Machine-learning estimates, not calculations

1. Cmcm YGe3(010) on Fm-3m Ca(111): ML-r2SCAN+rVV10 work of interfacial separation 2.22 J/m²
2. F-43m HfPdSn(100) on F-43m CdTe(110): ML-r2SCAN+rVV10 work of interfacial separation 1.24 J/m²
3. W (110) [Im-3m]/HfTe2 (0001) [P-3m1] junction: ML-r2SCAN+rVV10 work of interfacial separation 1.23 J/m²
4. Ru(0001) on WB(110) (α-MoB structure): ML-r2SCAN+rVV10 (remark: this method has passed no lab check, and failed one on pairs that react) work of separation (WoS) 4.72 J/m²
5. LaOS (201) [Cmce]/Ge (100) [Fd-3m] junction: ML-r2SCAN+rVV10 work of interfacial separation 1.32 J/m²
6. Imma BaAg2(011) on P63/mmc WSe2(0001): ML-r2SCAN+rVV10 (remark: this method failed a lab check: work of separation) work of interfacial separation 0.73 J/m²
7. TiO2 (110) [P42/mnm]/CuI (110) [F-43m] junction: ML-r2SCAN+rVV10 work of interfacial separation 0.26 J/m²
8. LaZn (100) [Pm-3m]/Sc2C (0001) [P-3m1] junction: ML-r2SCAN+rVV10 work of interfacial separation 2.36 J/m²
9. I-42d CuInS2(110) on Pnnm PtO2(010): ML-r2SCAN+rVV10 work of interfacial separation 1.33 J/m²
10. Tl (0001) [P63/mmc]/Lu (10-10) [P63/mmc] junction: ML-r2SCAN+rVV10 work of interfacial separation 2 J/m²
11. YbSi2 (11-20) [P6/mmm]/Hf2S (0001) [P63/mmc] junction: ML-r2SCAN+rVV10 work of interfacial separation 2.85 J/m²
12. P4/mbm YB4(100) on I4/mmm MoSi2(101): ML-r2SCAN+rVV10 work of interfacial separation 2.42 J/m²
13. Lu (0001) [P63/mmc]/V6Si5 (011) [Ibam] junction: ML-r2SCAN+rVV10 work of interfacial separation 3.53 J/m²
14. Fm-3m TbTe(100) on Cmcm FeAl6(100): ML-r2SCAN+rVV10 work of interfacial separation 1.08 J/m²
15. Co2FeAl (110) [Fm-3m]/Ti3AlN (110) [Pm-3m] junction: ML-r2SCAN+rVV10 work of interfacial separation 4.59 J/m²
16. Ta5Si3 (110) [I4/mcm]/TaNi3 (100) [Pmmn] junction: ML-r2SCAN+rVV10 work of interfacial separation 4.54 J/m²
17. Ba (110)/ZnAl2O4 (001) interface: ML-r2SCAN+rVV10 (remark: this method failed a lab check: a work of adhesion's change between two substrates) work of separation (WoS) 1.46 J/m²
18. Be(0001) on B-ended W2B(001) (CuAl2 structure): ML-r2SCAN+rVV10 (remark: this method has passed no lab check, and failed one on pairs that react) work of separation (WoS) 3.51 J/m²
19. Fd-3m YPt2(110) on Fddd Sc2Se3(001): ML-r2SCAN+rVV10 (remark: this method failed a lab check: work of separation) work of interfacial separation 1.32 J/m²
20. MoP (0001) [P-6m2]/MgCu2 (110) [Fd-3m] junction: ML-r2SCAN+rVV10 work of interfacial separation 3.68 J/m²
21. CuAl2 (110) [I4/mcm]/TiIr3 (111) [Pm-3m] junction: ML-r2SCAN+rVV10 work of interfacial separation 4.79 J/m²
22. I-42m Cu2CdGeTe4(001) on F-43m LuNiSb(100): ML-r2SCAN+rVV10 work of interfacial separation 1.62 J/m²
23. Mg (0001) [P63/mmc]/SiTe2 (0001) [P-3m1] junction: ML-r2SCAN+rVV10 work of interfacial separation 1.08 J/m²
24. Co(0001) on N-ended TaN(0001) (tungsten carbide structure): ML-r2SCAN+rVV10 (remark: this method has passed no lab check, and failed one on pairs that react) work of separation (WoS) 3.7 J/m²